ML-r2SCAN+rVV10 predicts that In₄PbBi₃ [P4mm, tetragonal] has a volume per atom of 29.8 Å³ per atom.

ML-r2SCAN+rVV10 predicts that SrCuPF [P4/nmm, tetragonal] has a volume per atom of 16.7 Å³ per atom.

ML-r²SCAN gives SrBa₃Os₂O₉ [Cmmm, orthorhombic] a volume per atom of 15.2 Å³ per atom.

ML-r2SCAN+rVV10 predicts that Mn20Sb10C2N3 [I4/mmm] has a volume per atom of 16.6 Å³ per atom.

ML-r2SCAN+rVV10 gives La₆TlGa₇As₅ [P3̄1m, trigonal] a volume per atom of 24.8 Å³ per atom.

ML-r²SCAN predicts that La₄Fe₄₄Si₃Ge [R3m, rhombohedral] has a volume per atom of 13.8 Å³ per atom.

ML-r2SCAN+rVV10 gives La₃GaSb₂Se₉ [Pca2₁, orthorhombic] a volume per atom of 26.6 Å³ per atom.

ML-r²SCAN predicts that BaOs₂P₂ [I4/mmm, tetragonal] has a volume per atom of 20.2 Å³ per atom.

ML-r²SCAN gives MnAlB₃PbO₉ [R3̄, rhombohedral] a volume per atom of 10.04 Å³ per atom.

ML-r²SCAN predicts that Ti13Sr3 [Amm2] has a volume per atom of 22.4 Å³ per atom.

ML-r²SCAN predicts that Zr₃V₁₁As₉ [Cm, monoclinic] has a volume per atom of 15.7 Å³ per atom.

ML-r²SCAN gives La₂CoGe₄ [P1, triclinic] a volume per atom of 21.7 Å³ per atom.